We used a machine-learned model to estimate what the named method would give for every value below; these are not calculations or measurements. Some random noise has been added.

For a system consisting of the Cd(0001)/CaO(110) (rock salt structure) interface with 1.2e15 atoms/cm² of Si (remark: not checked against measurements), the ML-predicted r2SCAN interfacial work of separation (both surfaces relaxed, impurity retained by the one that binds it more strongly) is 1.1 J/m2.
The value we adopt for the ML-predicted r2SCAN relaxed interfacial work of separation of the W(110)/B-type pentoxide-type Nb2O5(111) junction incorporating N at 7.9 atoms per nm² (remark: not checked against measurements) is 0.8 J/m².
Property: impurity-modified work of separation; system: the NiAl(110)/C49-type HfSi2(101) junction incorporating 2.0e14 B atoms per square centimetre (remark: not checked against measurements); ML-predicted r2SCAN value: 2.5 J/m².
At the ML-predicted HSE06 level, the binding energy (neutral pair relative to its separate neutral parts, positive if bound) for substitutional Si on the Mo site adjacent to the Mo monovacancy in monolayer MoS2 is 1.6 eV.
Note on Sn(100)/Ni2B(101) (CuAl2 structure) with Mg impurities at 2.5e14 cm⁻² between film and substrate (remark: this method has passed no lab check, and failed one on pairs that react): relaxed separation energy per unit area with ML-predicted r2SCAN+rVV10 is 2.1 J/m2.
System: Al3Sc(111) on rock salt-type HfC(001) with 14.0 atoms of S per square nanometre between them (remark: not checked against measurements); functional: ML-predicted r2SCAN; work of separation (relaxed separated slabs minus the joined interface, per unit area, with the impurity on its preferred side): 1.87 J/m2.
Modelling an overlayer of Ag(111) on TiN(001) (rock salt structure) with Cl at a dose of 7.1e14 cm^-2 at the buried interface (remark: not checked against measurements) with ML-predicted r2SCAN, one finds that the relaxed work of separation is 0.5 J/m2.
Evaluating the dopant segregation energy for the Ta interstitial at the plane of contact between Cr and Ge(001) (remark: an idealized interface) with ML-predicted r2SCAN gives about -3.9 eV.
Modelling a film of Nb(110) on MgO(001) (rock salt structure) with 7.1 S atoms per square nanometre at the interface (remark: this method failed a lab check: a work of adhesion's change between two substrates) with ML-predicted r2SCAN+rVV10, one finds that the relaxed separation work (lower of the values for leaving the impurity on the film or on the substrate) is 0.7 J/m2.
In ML-predicted r2SCAN, the segregation energy (minimum dopant energy over interface sites minus its energy within the semiconductor) associated with interstitial Pt at the ScGe/Si(001) interface (remark: an idealized interface) is about -2.3 eV.
